Estimates from a network trained on simulations

Compound, Space group, Functional, Result
Ba2S5Sn, "P2_1/c, #14", ML-HSE06+D3, optical permittivity ε_opt 4.93
Ba2C6N6O6Sr, "R-3, #148", ML-r2SCAN, optical permittivity ε_opt 3.17
Ag2Se3Si, "Cmc2_1, #36", ML-r²SCAN and r²SCAN+rVV10, optical permittivity ε_opt 7.53
K7Si2TcSe4O7, I41/a, ML-r2SCAN, ε_elec from r2SCAN 3.39
F6FePb, "R-3, #148", ML-r²SCAN+U and PBEsol+U, optical permittivity ε_opt 3.47
InO8RbW2, "P-3m1, #164", ML-r2SCAN, optical permittivity ε_opt 2.75
Au2Ba7Co3F26, "Pmn2_1, #31", ML-r2SCAN, optical permittivity ε_opt 2.77
C11F24Ge, "P1, #1", ML-r2SCAN, ε_elec from r2SCAN 2.12
K16S16Si7Te8Zr, "Cm, #8", ML-r2SCAN, ε_elec from r2SCAN 3.90
InLiO6Se2, "P3, #143", "ML-HSE06, on the structure from r²SCAN+U", optical permittivity ε_opt 3.19
AlIn2SbSe6, "C2/c, #15", ML-HSE06, optical permittivity ε_opt 7.30
GeMg2S4Sr, "I222, #23", ML-HSE06, optical permittivity ε_opt 5.58
K2MgWO2(AsO4)2, P1, ML-HSE06, optical permittivity ε_opt 2.83
In2N4W, "I-4, #82", ML-HSE06, optical permittivity ε_opt 6.21
As2Ca5S2, "C2/m, #12", ML-r2SCAN, optical permittivity ε_opt 5.89
B15Cu16InSe32, "I-4, #82", ML-HSE06, optical permittivity ε_opt 7.75
BiCuLiS4Sb, "Pmn2_1, #31", ML-r²SCAN and r²SCAN+rVV10, optical permittivity ε_opt 9.9
Cr2FO7Sc, "P2/c, #13", ML-r2SCAN, optical permittivity ε_opt 3.85
Sr2SnAs3H5Pd, C2/c, ML-r2SCAN, optical permittivity ε_opt 8.6
Ba5H18Mg3Na2, "R-3, #148", ML-r2SCAN, ε_elec from r2SCAN 3.93
CrK2O12Pu3, "R-3, #148", ML-HSE06, optical permittivity ε_opt 4.69
lanthanum oxysulfide (La2O2S), "P6_3/mmc, #194", ML-HSE06, optical permittivity ε_opt 4.62
C4Ga3O12Y, "I4/mmm, #139", ML-r²SCAN+U and HSE06, optical permittivity ε_opt 3.14
Br2Cu2I5Sn2Tl, "C2, #5", ML-r2SCAN, ε_elec from r2SCAN 6.20